Machine-learning estimates, not calculations

With ML-estimated r²SCAN+rVV10, we obtain for AlTi4N3 (0001) (P63/mmc) on GaGeTe (0001) (R-3m) (remark: this method failed a lab check: work of separation) a work of separation of 1.53 J/m^2.
Calculations on K2S (110) (Fm-3m) on Ba2ZrS4 (001) (I4/mmm) with ML-estimated r²SCAN+rVV10 yield a work of separation of 0.6 J/m^2.
With ML-estimated r²SCAN+rVV10, we obtain for CaS (100) (Fm-3m) on Au2O3 (110) (Fdd2) a work of separation of 2.53 J/m^2.
Calculations on Co2FeAl (111) (Fm-3m) on PbI2 (0001) (P63mc) [4H polytype] with ML-estimated r²SCAN+rVV10 (remark: this method failed a lab check: work of separation) yield a work of separation of 1.06 J/m^2.
Calculations on YMg (100) (Pm-3m) on Rh (111) (Fm-3m) with ML-estimated r²SCAN+rVV10 yield a work of separation of 4.13 J/m^2.
With ML-estimated r²SCAN+rVV10, we obtain for LuRh2 (100) (Fd-3m) on FePt (100) (P4/mmm) a work of separation of 3.88 J/m^2.
With ML-estimated r²SCAN+rVV10, we obtain for Cmcm V2B3(111) on Fm-3m InTe(100) a work of separation of 1.39 J/m^2.
With ML-estimated r²SCAN+rVV10, we obtain for Pm-3m Ni3Ge(100) on C2/c NdB3O6(10-1) (remark: this method failed a lab check: work of separation) a work of separation of 1.17 J/m^2.
Calculations on GaAs (110) (F-43m) on ZrOS (100) (P213) with ML-estimated r²SCAN+rVV10 yield a work of separation of 1.01 J/m^2.
With ML-estimated r²SCAN+rVV10, we obtain for Ba2Nb5O9 (001) (P4/mmm) on TiAl3 (001) (I4/mmm) a work of separation of 2.06 J/m^2.
Calculations on CoSi (100) (P213) on BaHBr (001) (P4/nmm) with ML-estimated r²SCAN+rVV10 (remark: this method failed a lab check: work of separation) yield a work of separation of 0.7 J/m^2.
Calculations on HgPo (100) (Fm-3m) on Ni3S2 (10-11) (R32) with ML-estimated r²SCAN+rVV10 yield a work of separation of 1.14 J/m^2.
Calculations on Cr (111) (Im-3m) on MgPSe3 (0001) (R-3) with ML-estimated r²SCAN+rVV10 (remark: this method failed a lab check: work of separation) yield a work of separation of 2.33 J/m^2.
With ML-estimated r²SCAN+rVV10, we obtain for PbS (100) (Fm-3m) on Sr2Si (001) (Pnma) a work of separation of 1.07 J/m^2.
Calculations on AlInN2 (100) (Pmc21) [wurtzite (11-20)] on KMgF3 (110) (Pm-3m) with ML-estimated r²SCAN+rVV10 yield a work of separation of 1.47 J/m^2.
With ML-estimated r²SCAN+rVV10, we obtain for Ta4N5 (001) (I4/m) on Hf2Si (001) (I4/mcm) a work of separation of 3.97 J/m^2.
With ML-estimated r²SCAN+rVV10, we obtain for Hf3Ge2 (100) (P4/mbm) on SrMg2N2 (10-11) (P-3m1) (remark: this method failed a lab check: work of separation) a work of separation of 2.19 J/m^2.
With ML-estimated r²SCAN+rVV10, we obtain for Hf2Si (001) (I4/mcm) on MoS2 (0001) (R3m) (remark: this method failed a lab check: work of separation) a work of separation of 2.06 J/m^2.
Calculations on K2MgH4 (001) (I4/mmm) on ScPO4 (110) (I41/amd) with ML-estimated r²SCAN+rVV10 yield a work of separation of 0.35 J/m^2.
With ML-estimated r²SCAN+rVV10, we obtain for Fd-3m LiGa(100) on Pm-3m TiRu(100) a work of separation of 4.14 J/m^2.
With ML-estimated r²SCAN+rVV10, we obtain for Mo(110) on SrVO3(110) (cubic perovskite structure) (remark: this method has passed no lab check, and failed one on pairs that react) a work of separation of 2.33 J/m^2.
With ML-estimated r²SCAN+rVV10, we obtain for ScPt3 (111) (Pm-3m) on Zr (0001) (P63/mmc) a work of separation of 4.69 J/m^2.
Calculations on As2Te3 (001) (C2/m) on PtS2 (0001) (P-3m1) with ML-estimated r²SCAN+rVV10 yield a work of separation of 0.28 J/m^2.
Calculations on WC (10-10) (P-6m2) on Sr2Nb5O9 (001) (P4/mmm) with ML-estimated r²SCAN+rVV10 yield a work of separation of 2.84 J/m^2.